Machine-learning estimates for possibly hypothetical materials (not simulated directly):

Crystal & Symmetry & Functional & Remark & Result \\
\hline
cubic LaSn$_{3}$(110) on an orthorhombic SrBi$_{2}$Ta$_{2}$O$_{9}$(100) substrate & - & ML-r2SCAN+rVV10 with HSE06 band edges & this method failed a lab check & electron Schottky barrier 0.53 eV \\
Pt$_{2}$Pd$_{2}$Ru(0001) slab & R$\bar{3}$m, rhombohedral & ML-r2SCAN & - & work function φ 5.27 eV \\